Rough figures, taken from calculations and perturbed at random

{"formula": "monoclinic ZrO2", "sg": "No. 14", "case": "(Sc_{Zr}–C_{O}) defect complex", "xc": "approximate HSE", "remark": "C_O–Sc_Zr(+3) has rearranged away from the named sites", "association energy (E_F = E_v + E_g/2, isolated defects minus complex) [eV]": 1.51}